Approximate values from a learned model for materials that may not exist (not first-principles results)

ML-r2SCAN+rVV10 run on monolayer GaS on 1T-TaSe2 finished: rigid work of separation = 0.26 J m-2